# Learned estimates of DFT results for known or invented materials

Co(0001) on MgCO3(10−14) (calcite structure); ML-r2SCAN+rVV10 with HSE06 band edges; Schottky barrier height for electrons: 2.74 eV
Sc(0001) deposited on KBr(001); ML-r2SCAN+rVV10 with HSE06 band edges; Schottky barrier height for electrons: 0.80 eV
Cu(111) on Y2O3(110) (bixbyite structure); ML-r2SCAN+rVV10 with HSE06 band edges; Schottky barrier height for electrons: 2.49 eV
Bi(0001) on BeAl2O4(100) (olivine structure); ML-r2SCAN+rVV10 with HSE06 band edges; Schottky barrier height for electrons: 5.26 eV
Ti(0001) on NaTaO3(120) (orthorhombic perovskite structure); ML-r2SCAN+rVV10 with HSE06 band edges; Schottky barrier height for electrons: -0.05 eV
TiAl(101) deposited on MgAl$_{2}$O$_{4}$(001); ML-r2SCAN+rVV10 with HSE06 band edges; Schottky barrier height for electrons: 2.66 eV
Nb(110) deposited on KBr(001); ML-r2SCAN+rVV10 with HSE06 band edges; Schottky barrier height for electrons: 1.35 eV
Ir(001) deposited on SrMoO$_{4}$(001); ML-r2SCAN+rVV10 with HSE06 band edges; Schottky barrier height for electrons: 1.40 eV
Ag(001) deposited on rutile-structured GeO$_{2}$(110); ML-r2SCAN+rVV10 with HSE06 band edges; Schottky barrier height for electrons: 0.42 eV
K(110) on YAlO3(100) (orthorhombic perovskite structure); ML-r2SCAN+rVV10 with HSE06 band edges; Schottky barrier height for electrons: 2.21 eV
Cu(001) deposited on BeO(10$\bar{1}$0); ML-r2SCAN+rVV10 with HSE06 band edges; Schottky barrier height for electrons: 5.17 eV
Sc(0001) deposited on Y$_{2}$SiO$_{5}$($\bar{1}$11); ML-r2SCAN+rVV10 with HSE06 band edges; Schottky barrier height for electrons: 1.68 eV
Zn(0001) deposited on SrO(001); ML-r2SCAN+rVV10 with HSE06 band edges; Schottky barrier height for electrons: 2.18 eV
Sn(100) deposited on BaSO$_{4}$(100); ML-r2SCAN+rVV10 with HSE06 band edges; Schottky barrier height for electrons: 3.23 eV
CuPd(110) on ZrO2-ended BaZrO3(001) (cubic perovskite structure); ML-r2SCAN+rVV10 with HSE06 band edges; Schottky barrier height for electrons: 2.08 eV
Pt$_{3}$Sn(111) deposited on YOF(0001); ML-r2SCAN+rVV10 with HSE06 band edges; Schottky barrier height for electrons: 3.85 eV
Co(0001) deposited on CeO$_{2}$(110); ML-r2SCAN+rVV10 with HSE06 band edges; Schottky barrier height for electrons: 0.79 eV
Ga(010) deposited on BeAl$_{2}$O$_{4}$(101); ML-r2SCAN+rVV10 with HSE06 band edges; Schottky barrier height for electrons: 4.23 eV
Al$_{3}$Sc(111) deposited on Li$_{3}$PO$_{4}$(010); ML-r2SCAN+rVV10 with HSE06 band edges; Schottky barrier height for electrons: 3.66 eV
Sc(0001) deposited on ZrSiO$_{4}$(101); ML-r2SCAN+rVV10 with HSE06 band edges; Schottky barrier height for electrons: 1.59 eV
Ag(111) deposited on LiTaO$_{3}$(10$\bar{1}$0); ML-r2SCAN+rVV10 with HSE06 band edges; Schottky barrier height for electrons: 1.52 eV
CuZn(110) deposited on Sb$_{2}$O$_{3}$(100); ML-r2SCAN+rVV10 with HSE06 band edges; Schottky barrier height for electrons: 1.25 eV
Tl(0001) on ScN(001) (rock salt structure); ML-r2SCAN+rVV10 with HSE06 band edges; Schottky barrier height for electrons: -0.17 eV
Ta(110) deposited on corundum-structured In$_{2}$O$_{3}$(01$\bar{1}$2); ML-r2SCAN+rVV10 with HSE06 band edges; Schottky barrier height for electrons: -0.66 eV